* InAg6Cu5 (Immm): ML-DFT (r2SCAN) width of the energy range where the principal components of Re ε differ in sign 0.000 eV
* tetragonal Zr3Nb2Zn2Au7 (P-4m2): ML-DFT (r2SCAN) width of the energy range where the principal components of Re ε differ in sign 0.000 eV
* orthorhombic La2Hf3Sc3Fe6Os2 (Cmc21): ML-DFT (r2SCAN) width of the energy range where the principal components of Re ε differ in sign 0.000 eV
* hexagonal Hf24Cr4AgPd3 (P-6m2): ML-DFT (r2SCAN) width of the energy range where the principal components of Re ε differ in sign 0.000 eV
* tetragonal Y2GaSn3 (I41/amd): ML-DFT (r2SCAN) width of the energy range where the principal components of Re ε differ in sign 0.000 eV
* orthorhombic Hf5Si (Cmmm): ML-DFT (r2SCAN) width of the energy range where the principal components of Re ε differ in sign 0.000 eV
* tetragonal CaY2Ag3 (P4/mmm): ML-DFT (r2SCAN) width of the energy range where the principal components of Re ε differ in sign 0.000 eV
* TaPdSi (P21/c): ML-DFT (r2SCAN) width of the energy range where the principal components of Re ε differ in sign 0.000 eV
* rhombohedral LaY3MgCu3 (R-3m): ML-DFT (r2SCAN) width of the energy range where the principal components of Re ε differ in sign 0.000 eV
* orthorhombic Ca3Pt2P3 (Cmcm): ML-DFT (r2SCAN) width of the energy range where the principal components of Re ε differ in sign 0.457 eV
* monoclinic Sr6Al2Sb4Pt3 (P21): ML-DFT (r2SCAN) width of the energy range where the principal components of Re ε differ in sign 0.023 eV
* tetragonal ZrNiRhZn (I-4m2): ML-DFT (r2SCAN) width of the energy range where the principal components of Re ε differ in sign 0.000 eV